Surrogate-model predictions

| Formula | Functional | Ideal work of separation [J/m2] |
|---|---|---|
| hexagonal Ru(10-10) with a trigonal Ta2N(10-10) overlayer | ML-r2SCAN+rVV10 | 4.96 |